Machine-learning estimates, not calculations

- TiC(100) [Fm-3m] with a PtGe(001) [Pnma] overlayer: ML-predicted r2SCAN+rVV10 work of separation W_sep 2.25 J/m²
- Ag2SO4(011) [Fddd] with a CdGeAs2(110) [I-42d] overlayer: ML-predicted r2SCAN+rVV10 work of separation W_sep 0.88 J/m²
- P4/mmm CoPt(100) on C2/m As2Te3(100): ML-predicted r2SCAN+rVV10 (remark: this method failed a lab check: work of separation) work of separation W_sep 2.42 J/m²
- R3m CsGeI3(11-20) on Pnnm OsP2(101): ML-predicted r2SCAN+rVV10 work of separation W_sep 0.49 J/m²
- Pt(001) on WO2(111) (tugarinovite structure): ML-predicted r2SCAN+rVV10 (remark: this method has passed no lab check, and failed one on pairs that react) work of separation W_sep 2.22 J/m²
- I4/mcm Ta2Ni(110) on R3m NiS(10-11): ML-predicted r2SCAN+rVV10 work of separation W_sep 3.93 J/m²
- Fm-3m Cu(100) on Pnma SrHfO3(001): ML-predicted r2SCAN+rVV10 (remark: this method failed a lab check: work of separation) work of separation W_sep 1.19 J/m²
- BaSnO3(100) [Pm-3m] with a Fe3Al(100) [Fm-3m] overlayer: ML-predicted r2SCAN+rVV10 (remark: this method failed a lab check: work of separation) work of separation W_sep 2.99 J/m²